Output of a DFT surrogate for known or invented materials

Q: What does ML-r2SCAN give for an Yb contact to O-terminated diamond(111)?
A: The interface energy is -5.9 J/m².

Q: What does ML-r2SCAN give for a TiAl₂ contact to GaSb(110)?
A: The interface energy is 1.1 J/m².

Task: estimate the ML-r2SCAN result for a HfH₂ contact to InGaP₂(110).
Answer: interface energy 0.7 J/m²

Task: estimate the ML-r2SCAN result for a ZrC contact to BP(110).
Answer: interface energy 1.3 J/m²